Task: estimate the ML-DFT-r2SCAN result for tetragonal Mn4NiBi2 (#140).
Answer: ε_2^inter(2 eV) 21.6

Task: estimate the ML-DFT-r2SCAN result for cubic BaCaAl4 (#216).
Answer: cohesive energy of the solid 3.29 eV/atom

Task: estimate the ML-r²SCAN+rVV10 result for C5H3Ag2N2O5V (P-1).
Answer: first-order pressure coefficient of the electronic gap -85 meV/GPa

Task: estimate the ML-r²SCAN+rVV10 shifted to the HSE06 gap result for tetragonal TiAs2Se8 (#118).
Answer: n_⊥c (λ = 589 nm) 3.56